These calculated values have been blurred a little, so none is exact

[approximate hybrid DFT (HSE06)] ZrHfO4 (space group Pc), aluminum–gallium defect pair (Al_Zr–Ga_Hf), modeled as an ordered alloy (remark: some electrons of Al_Zr–Ga_Hf(-4) may be the host's own; the host may rearrange around Al_Zr–Ga_Hf(-4); some electrons of Ga_Hf(-3) may be the host's own; the host may rearrange around Ga_Hf(-3)): pair binding energy (> 0 is attractive) for Al_Zr (q = -1) + Ga_Hf (q = -3) → (Al_Zr–Ga_Hf) (q = -4) = 0.1 eV